According to ML-r²SCAN+U+rVV10, Sr6Co3ScO12 (P1) has an effective mass of a hole (m*_h) of 9.5 m0. At the ML-r²SCAN+rVV10 level, NpSBr3 (C2/m) shows an effective mass of a hole (m*_h) of 9.6 m0. According to ML-r²SCAN+rVV10, C₄H₄BrCuO₄AsS (P2₁/c) has an effective mass of a hole (m*_h) of 4.9 m0. At the ML-r²SCAN+rVV10 level, C₂₂H₁₈As₄O₄ (P1̄) shows an effective mass of a hole (m*_h) of 5.5 m0. At the ML-r²SCAN+U+rVV10 level, Sc₂ICl₅ (P1) shows an effective mass of a hole (m*_h) of 2.37 m0. According to ML-r2SCAN, Cu₂As₈Se₉F₂ (Pmc2₁) has an effective mass of a hole (m*_h) of 1.91 m0. At the ML-r²SCAN+U+rVV10 level, CsPbCrCl₆ (P3̄1c) shows an effective mass of a hole (m*_h) of 13.7 m0. At the ML-r²SCAN+rVV10 level, KAgCeCl₆ (P3̄1c) shows an effective mass of a hole (m*_h) of 20.2 m0. According to ML-r²SCAN+rVV10, I₂CuAsBr₆ (Fm3̄m) has an effective mass of a hole (m*_h) of 0.87 m0. At the ML-r2SCAN level, KNaLiBO3 (P-1) shows an effective mass of a hole (m*_h) of 7.8 m0. According to ML-r2SCAN, Bi₃Cd₂Sb₃O₁₄ (R3̄m) has an effective mass of a hole (m*_h) of 3.9 m0. According to ML-r2SCAN, CaGa₂As₂ (P2/m) has an effective mass of a hole (m*_h) of 0.286 m0. According to ML-r²SCAN+rVV10, averaged at 300 K, Li₂HgCl₄ (Cmmm) has an average hole effective mass of 1.63 m0. At the ML-r2SCAN level, SnTeO₄ (P2₁3) shows an effective mass of a hole (m*_h) of 6.8 m0. According to ML-r2SCAN, Cs3AgV2O7 (C2/m) has an effective mass of a hole (m*_h) of 10.6 m0. At the ML-r²SCAN+U level, Y₄Bi₂AsP₂O₁₈ (P2₁/c) shows an effective mass of a hole (m*_h) of 8.1 m0. According to ML-r²SCAN+U, LuHO (lutetium hydride oxide) (Pnma) has an effective mass of a hole (m*_h) of 0.95 m0. At the ML-r2SCAN level, KNS₂O₄F₂ (P1) shows an effective mass of a hole (m*_h) of 17.3 m0. According to ML-r²SCAN+rVV10, Fr2CsK3SbS2 (Pnma) has an effective mass of a hole (m*_h) of 2.99 m0. At the ML-r2SCAN level, TiPtGe (F4̄3m) shows an effective mass of a hole (m*_h) of 1.11 m0. At the ML-r2SCAN level, AgGa(SO₄)₂ (Pmn2₁) shows an effective mass of a hole (m*_h) of 7.9 m0. At the ML-r2SCAN level, TlKMg2F6 (Fm-3m) shows an effective mass of a hole (m*_h) of 2.14 m0. At the ML-r²SCAN+U level, RbLi₂VMo₂F₁₄ (P3̄m1) shows an effective mass of a hole (m*_h) of 22.2 m0. According to ML-r²SCAN+rVV10, NaNbOBr₄ (P3̄m1) has an effective mass of a hole (m*_h) of 2.05 m0. At the ML-r²SCAN+U level, SrMo₃(BO₃)₄ (C2) shows an effective mass of a hole (m*_h) of 9.4 m0. At the ML-r2SCAN level, Ba4Mo3S7 (Fm-3m) shows an effective mass of a hole (m*_h) of 3.09 m0. At the ML-r²SCAN+rVV10 level, Pa2O3Cl4 (P-1) shows an effective mass of a hole (m*_h) of 2.75 m0. At the ML-r²SCAN+rVV10 level, La₂Zr₃Mn₂ZnS₁₂ (P1̄) shows an effective mass of a hole (m*_h) of 3.8 m0. At the ML-r²SCAN+rVV10 level, In₂SnO₅ (C2/c) shows an effective mass of a hole (m*_h) of 3.5 m0. According to ML-r2SCAN, MnZn₃(CO₃)₄ (R32) has an effective mass of a hole (m*_h) of 6.0 m0. At the ML-r2SCAN level, RuAlF₆ (R3̄m) shows an effective mass of a hole (m*_h) of 19.1 m0. According to ML-r2SCAN, Cd₇H₁₄C₇O₆ (P6₃/mmc) has an effective mass of a hole (m*_h) of 1.91 m0.